Crystal  Space group  Case  Theory  Remark  Result
Rh  Fm-3m  dilute Ga solute  ML-DFT (r2SCAN)  -  E_sol relative to the pure solute element -1.2 eV
interface of ZnCdSe (Zn content 56.25%) with InAsP (P content 93.75%) (substrate: InP(001))  -  -  ML-HSE06+SOC  this method failed a lab check  conduction band discontinuity ΔEc (positive if higher in the second layer) 0.0 eV
NbSi on a-HfO2  -  -  ML-DFT (r2SCAN)  a learned potential made the glass  rigid work of separation 1.7 J/m2
tetragonal AgGaSe2(101) grown on hexagonal CrSb(10-10)  -  -  ML-r2SCAN+rVV10  this method failed a lab check  W_sep 1.0 J/m2
full-Heusler Co2FeAl(111) grown on Cu3Cr(021) (Pmmn)  -  -  ML-r2SCAN+rVV10  this method failed a lab check  W_sep 4.0 J/m2
CdPb2Sb2  R-3m  (0001) surface  ML-DFT (r2SCAN)  -  surface energy per unit area 0.2 J/m2
Hg0.3125Zn0.375Cd0.3125S/Si0.78125Ge0.125Sn0.09375 on Ge(001)  -  -  ML-HSE06+SOC  this method failed a lab check  valence band discontinuity ΔEv (positive if higher in the first layer) -1.2 eV
NbNa2UCl6  R3  -  ML-r2SCAN+U  -  estimated energy gap 1.3 eV
Sb2TeSe2  R3m  N on Te's site  ML-hybrid DFT (HSE06)  further charges may be stable  (0/-) CTL above the VBM 0.0 eV
C5H4CuO4  P41212  -  ML-hybrid DFT (HSE06)  -  estimated energy gap 4.0 eV
HfBeGe  #194  -  ML-DFT (r2SCAN)  -  plasma frequency ωp 2.7 eV
BPS4  #23  F_S  ML-r2SCAN+rVV10 with HSE06 band edges  further charges may be stable  (+/0) CTL above the VBM 1.0 eV
SrNiZrS3  #63  -  ML-r2SCAN+rVV10  -  estimated energy gap 0.0 eV
Fe2Si(210) slab  #58  -  ML-DFT-PBEsol  -  electron work function 4.9 eV
Ca2Hf3SnOs2O15  #4  -  ML-hybrid DFT (HSE06)  -  estimated energy gap 2.4 eV
Ga3Mg2SnF9  #146  -  ML-DFT (r2SCAN)  -  mh 4 m₀
amorphous Mo63Hf37 oxide  -  -  ML-r2SCAN+rVV10  a learned potential made the glass  formation energy -2.8 eV per atom
cubic ZnTe(100)/tetragonal SrMoO4(001) heterojunction  -  -  ML-r2SCAN+rVV10 with HSE06 band edges  -  valence band discontinuity ΔEv (positive if higher in the film) 4.1 eV
ZnSiP  Cm  -  ML-r2SCAN+rVV10  -  formation energy from the elements -0.2 eV per atom
Sb3Sr on a-Al2O3  -  -  ML-DFT (r2SCAN)  a learned potential made the glass  rigid work of separation 1.0 J/m2
Pm-3n Nb3Te(110) on F-43m ZnS(110)  -  -  ML-r2SCAN+rVV10 with HSE06 band edges  this method failed a lab check  n-SBH 1.3 eV
BaLaTe10  #47  -  ML-DFT (r2SCAN)  -  plasma frequency ωp 5.2 eV
Na4GaPd3F17  #160  -  ML-hybrid DFT (HSE06)  -  ε∞ 2.6
RaSrZrSnO6(103) slab  #129  -  ML-r2SCAN+rVV10  -  surface energy per unit area 1.6 J/m2
zinc-blende BeO  -  -  ML-DFT (r2SCAN)  without LO-TO splitting  highest optical phonon frequency at Γ 732 cm^-1
monolayer phosphorene on CoSi2(110)  -  -  ML-r2SCAN+rVV10  -  unrelaxed W_sep 1.9 J/m2
BiAgH2  #62  F_H, defect formation energy minimized over growth conditions  ML-r2SCAN with HSE06 band edges  further charges may be stable  defect formation energy at mid-gap 1.0 eV
LiYO2(001) slab  #15  -  ML-DFT (r2SCAN)  -  valence band maximum below the vacuum level 4.8 eV
TiPt3/Ge(001)  -  -  ML-DFT (r2SCAN)  -  interface energy per unit area 0.5 J/m2
Ag2GeSe2S  #36  Ti_Ge  ML-r2SCAN+rVV10 with HSE06 band edges  further charges may be stable  (0/-) CTL above the VBM 1.0 eV
Sn3TiO5  P21  O vacancy  ML-hybrid DFT (HSE06)  further charges may be stable  (+/0) CTL above the VBM 1.4 eV
LiAuBi2F10·2H2O(01-1) slab  #1  -  ML-DFT (r2SCAN)  -  surface energy per unit area 0.2 J/m2